| Compound | Method | Remark | Mass density (ρ) [g/cm3] |
|---|---|---|---|
| amorphous P45Ga22Se33 | ML-r2SCAN+rVV10 | a learned potential made the glass | 3.88 |